Estimates for ideal, clean interfaces

Pb (111) on a GaN (11$\bar{2}$0) substrate
functional: ML-estimated r2SCAN+rVV10
remark: this method failed its lab check
work of separation: 0.8 J/m²

Pm-3m LaPd3(110) on P63mc MoN(10-10)
functional: ML-estimated r2SCAN+rVV10
work of separation: 2.9 J/m²